Estimated by a model fitted to DFT

| Crystal | Functional | Remark | Work of separation W_sep [J m⁻²] |
|---|---|---|---|
| Cmcm CaTi2O4(001) on I-42d CuBS2(103) | ML-predicted r²SCAN+rVV10 | this method failed a lab check: work of separation | 1.69 |
| interface between V(110) and Y2SiO5(−111) | ML-predicted r²SCAN+rVV10 | this method failed a lab check: a work of adhesion's change between two substrates | 1.59 |
| cubic ZnSe2(110) covered by hexagonal Lu(0001) | ML-predicted r²SCAN+rVV10 | this method failed a lab check: work of separation | 3.65 |
| cubic ErSb(100) covered by cubic Co2FeGa(100) | ML-predicted r²SCAN+rVV10 | - | 2.36 |
| tetragonal TaMoN(001) covered by cubic Cu(100) | ML-predicted r²SCAN+rVV10 | - | 2.13 |
| Im-3m Nb(100) on I-42m Ag2BaGeS4(001) | ML-predicted r²SCAN+rVV10 | this method failed a lab check: work of separation | 2.95 |
| interface between CuZn(110) and LiCl(001) | ML-predicted r²SCAN+rVV10 | this method failed a lab check: a work of adhesion's change between two substrates | 0.32 |
| cubic Ta3Al2C(100) covered by tetragonal ZrS(001) | ML-predicted r²SCAN+rVV10 | - | 1.87 |
| orthorhombic Ge2ON2(110) covered by hexagonal Zr(10-10) | ML-predicted r²SCAN+rVV10 | this method failed a lab check: work of separation | 3.75 |
| tetragonal InGaSb2(001) [zincblende (100)] covered by tetragonal Cu2HgGeS4(110) | ML-predicted r²SCAN+rVV10 | - | 0.98 |
| cubic Pt(100) covered by tetragonal NbAs(101) | ML-predicted r²SCAN+rVV10 | - | 4.34 |
| P3121 IrGe4(10-11) on Fm-3m InTe(100) | ML-predicted r²SCAN+rVV10 | - | 0.89 |
| cubic Nb(100) covered by orthorhombic ScGe(111) | ML-predicted r²SCAN+rVV10 | - | 2.88 |
| R-3m B(01-12) on Fm-3m YN(100) | ML-predicted r²SCAN+rVV10 | - | 2.72 |
| cubic ThN(111) covered by TiSi2(001) (Fddd) | ML-predicted r²SCAN+rVV10 | - | 3.03 |
| hexagonal Dy(0001) covered by hexagonal Tm(0001) | ML-predicted r²SCAN+rVV10 | - | 2.4 |
| Pbcn W2C(010) on P42/mnm SnO2(100) | ML-predicted r²SCAN+rVV10 | this method failed a lab check: work of separation | 3.16 |
| rhombohedral KLaTe2(10-14) covered by hexagonal NiSb(0001) | ML-predicted r²SCAN+rVV10 | this method failed a lab check: work of separation | 1.34 |
| cubic ThTe(110) covered by tetragonal Ti2N(111) | ML-predicted r²SCAN+rVV10 | - | 2.41 |
| rhombohedral CuFeO2(01-12) covered by cubic ThGe(100) | ML-predicted r²SCAN+rVV10 | this method failed a lab check: work of separation | 1.48 |
| interface between Ga(010) and MgTiO3(0001) | ML-predicted r²SCAN+rVV10 | this method failed a lab check: a work of adhesion's change between two substrates | 0.69 |
| cubic Mg2Sn(110) covered by cubic Li(110) | ML-predicted r²SCAN+rVV10 | this method failed a lab check: work of separation | 1.34 |
| I4/mmm Gd2BiO2(001) on Pm-3m KMgH3(100) | ML-predicted r²SCAN+rVV10 | this method failed a lab check: work of separation | 0.97 |
| cubic ZrIr3(100) covered by hexagonal RhTe(10-10) | ML-predicted r²SCAN+rVV10 | - | 3.13 |